Estimates, from a fitted model

Columns: ML-estimated thermal expansion coefficient α [10⁻⁶ K⁻¹]; ML-estimated enthalpy of formation from the elements [eV/atom]; ML-estimated bulk modulus [GPa]
Li2ZnIn2Se5 9.9 -0.94 39.4
VBFe 8.4 -0.55 258
AgGe2P3 7.7 -0.06 80
Nb(NLi3)3F5 21.5 -2.08 67
LiMgTaO4 11.3 -2.99 118
HCo 14.0 0.01 196
Pb0.23Ca0.001C1.769O3 22.5 -1.18 23.3
In7PO13 9.1 -2.03 163
CaSiP2 9.2 -0.83 65
Ba3Tl4S3O18 14.9 -1.80 59
SrSbIO2 18.5 -2.04 39.5
Ag2.2Na0.8As 27.3 -0.17 50
TiHfTlC 8.7 -0.69 144
Sb5Pt6 10.9 -0.49 137
RbSeF5 39.0 -2.18 12.8
CeAl5Pt 12.5 -0.69 101
RuC 6.0 0.11 314
Ti6AlGeN4 9.6 -1.48 204
Mn2FeH6 17.7 -0.12 79
Cd5Ag6 25.4 -0.08 80
KH3P2O7 28.1 -2.01 23.7
ZrW 5.5 -0.05 168
Cs4RbNaFe2F12 24.6 -2.93 35.8
Li2CeN2 13.5 -1.16 99